# Values estimated by a neural network for possibly hypothetical materials (not first-principles results)

1. Fd-3m ZrMo2(110) on Pmc21 ScAlN2(100) [wurtzite (11-20)]: ML-r²SCAN+rVV10 with HSE06 band edges (remark: this method failed a lab check) electron barrier 1.55 eV
2. C2/m NbAs2(001) on Pbam Bi2Al4O9(010): ML-r²SCAN+rVV10 with HSE06 band edges (remark: this method failed a lab check) electron barrier 0.88 eV
3. cubic YPt₃ (100)/tetragonal CuAlS₂ (101) interface: ML-r²SCAN+rVV10 with HSE06 band edges (remark: this method failed a lab check) electron barrier 1.90 eV
4. cubic LaCd (110)/trigonal Rb₂PtC₂ (101̄0) interface: ML-r²SCAN+rVV10 with HSE06 band edges (remark: this method failed a lab check) electron barrier 0.26 eV
5. hexagonal Pm (0001)/cubic AlAs (111)A interface, coincidence cell 2: ML-r²SCAN+rVV10 with HSE06 band edges (remark: this method failed a lab check; 4f levels left out) electron barrier 0.65 eV
6. Pm-3m ErMg(100) on R-3m Ge4As2Te7(0001): ML-r²SCAN+rVV10 with HSE06 band edges (remark: this method failed a lab check; 4f levels left out) electron barrier 0.09 eV
7. hexagonal CrSb (0001)/SiO₂ (100) (P4₁2₁2) interface, coincidence cell 4: ML-r²SCAN+rVV10 with HSE06 band edges (remark: this method failed a lab check) electron barrier 3.11 eV
8. β′-TaRu (110)/rhombohedral LaCuO₂ (112̄0) interface, coincidence cell 3: ML-r²SCAN+rVV10 with HSE06 band edges (remark: this method failed a lab check) electron barrier 1.06 eV
9. cubic Co₂MnGa (110)/monoclinic Ag₂SiS₃ (001) interface: ML-r²SCAN+rVV10 with HSE06 band edges (remark: this method failed a lab check) electron barrier 1.04 eV
10. L12 CuAu₃ (100)/trigonal MgAl₂C₂ (0001) interface: ML-r²SCAN+rVV10 with HSE06 band edges (remark: this method failed a lab check) electron barrier 1.85 eV
11. hexagonal Zr₅Si₃ (101̄0)/cubic C (111) interface: ML-r²SCAN+rVV10 with HSE06 band edges (remark: this method failed a lab check) electron barrier 4.25 eV
12. hexagonal Ti₂GaC (0001)/zircon-type TaBO₄ (110) interface: ML-r²SCAN+rVV10 with HSE06 band edges (remark: this method failed a lab check) electron barrier 0.94 eV